Machine-learning estimates, not calculations

tetragonal Cu2ZnGeS4(110)/monoclinic PbTi3O7(100) stack
functional: ML-predicted r2SCAN+rVV10
work of separation: 0.49 J/m²

P63/mcm Zr5Si3(10-10) on P-4m2 AlInP2(112) [zincblende (110)]
functional: ML-predicted r2SCAN+rVV10
remark: this method failed a lab check: work of separation
work of separation: 2.54 J/m²

fcc Co(100)/CsCl-type SmRh(100) stack
functional: ML-predicted r2SCAN+rVV10
work of separation: 3.84 J/m²

orthorhombic NiSi(111)/hexagonal Hf2S(0001) stack
functional: ML-predicted r2SCAN+rVV10
work of separation: 4.7 J/m²

Pm-3m LaPd3(111) on Fm-3m Au(100)
functional: ML-predicted r2SCAN+rVV10
work of separation: 2.68 J/m²

hexagonal LaGa2(10-12)/monoclinic TiO(20-1) stack
functional: ML-predicted r2SCAN+rVV10
work of separation: 1.6 J/m²

P-6m2 LiPd(10-10) on P42/mnm MnF2(110)
functional: ML-predicted r2SCAN+rVV10
remark: this method failed a lab check: work of separation
work of separation: 1.33 J/m²

trigonal CaMg2N2(0001)/chalcopyrite MgGeAs2(100) stack
functional: ML-predicted r2SCAN+rVV10
work of separation: 1.04 J/m²

P4/mmm TiAl(110) on C2/m CuAl(001)
functional: ML-predicted r2SCAN+rVV10
work of separation: 3.51 J/m²

I4/mmm TiAl3(112) on Pm-3m TaIr3(100)
functional: ML-predicted r2SCAN+rVV10
work of separation: 5.2 J/m²

Fm-3m Co2FeAl(100) on Pm-3m HfIr3(100)
functional: ML-predicted r2SCAN+rVV10
work of separation: 6.38 J/m²

P63/mmc PtSb(10-11) on Fm-3m Pb(111)
functional: ML-predicted r2SCAN+rVV10
work of separation: 1.69 J/m²

trigonal Ag2F(10-10)/trigonal Tm2O2S(01-11) stack
functional: ML-predicted r2SCAN+rVV10
remark: this method failed a lab check: work of separation
work of separation: 1.04 J/m²

P4/mmm TiAlN2(001) [rock salt (100)] on I-42d AgInTe2(001)
functional: ML-predicted r2SCAN+rVV10
remark: this method failed a lab check: work of separation
work of separation: 1.27 J/m²

fcc Rh(111)/orthorhombic TlAgTe(001) stack
functional: ML-predicted r2SCAN+rVV10
remark: this method failed a lab check: work of separation
work of separation: 2.08 J/m²

hexagonal Tc(0001)/orthorhombic IrSi(011) stack
functional: ML-predicted r2SCAN+rVV10
work of separation: 3.91 J/m²

rhombohedral B6As(10-11)/trigonal ZrS2(0001) stack
functional: ML-predicted r2SCAN+rVV10
work of separation: 1.08 J/m²

antifluorite Be2C(111)/rhombohedral Sr2NI(0001) stack
functional: ML-predicted r2SCAN+rVV10
work of separation: 0.23 J/m²

hexagonal MgTe(11-20)/cubic Ar(100) stack
functional: ML-predicted r2SCAN+rVV10
work of separation: 0.12 J/m²

Pmc21 ScAlN2(010) [wurtzite (10-10)] on R-3m KPrO2(10-14)
functional: ML-predicted r2SCAN+rVV10
work of separation: 1.09 J/m²

trigonal Tm2O2S(0001)/tetragonal Ca2ZnN2(110) stack
functional: ML-predicted r2SCAN+rVV10
work of separation: 0.86 J/m²

monoclinic ZrS3(001)/orthorhombic In4Te3(010) stack
functional: ML-predicted r2SCAN+rVV10
work of separation: 0.21 J/m²

antifluorite Ir2P(110)/orthorhombic Sr2Nb2O7(010) stack
functional: ML-predicted r2SCAN+rVV10
remark: this method failed a lab check: work of separation
work of separation: 1.02 J/m²

hexagonal Zr3Al3C5(0001)/cubic ZrIr3(100) stack
functional: ML-predicted r2SCAN+rVV10
work of separation: 4.69 J/m²

α-Ti3AlC2(0001)/cubic AlP(110) stack
functional: ML-predicted r2SCAN+rVV10
remark: this method failed a lab check: work of separation
work of separation: 2.98 J/m²

rock salt-type HfN(001) with a Ni(111) overlayer
functional: ML-predicted r2SCAN+rVV10
remark: this method has passed no lab check, and failed one on pairs that react
work of separation: 3.67 J/m²

SiO2(100) (I-42d)/tetragonal LiOH(001) stack
functional: ML-predicted r2SCAN+rVV10
work of separation: 0.37 J/m²

P42/mnm GeO2(100) on P-3m1 Hf2N2S(01-11)
functional: ML-predicted r2SCAN+rVV10
work of separation: 0.82 J/m²

monoclinic As2Te3(001)/cubic BaO(100) stack
functional: ML-predicted r2SCAN+rVV10
work of separation: 0.57 J/m²

Heusler Co2MnSn(100)/CsCl-type ThTe(110) stack
functional: ML-predicted r2SCAN+rVV10
work of separation: 3.07 J/m²

Nb-terminated aluminium diboride-type NbB2(0001) with a RuAl(110) overlayer
functional: ML-predicted r2SCAN+rVV10
remark: this method has passed no lab check, and failed one on pairs that react
work of separation: 5.2 J/m²

orthorhombic ZrGe2(001)/fcc Al(111) stack
functional: ML-predicted r2SCAN+rVV10
work of separation: 1.84 J/m²